Properties predicted by machine learning for materials that may not exist.

Within ML-r2SCAN, Fr2SiF6 (space group P-3m1) is found to have a hole density of states mass of 28.5 m_e.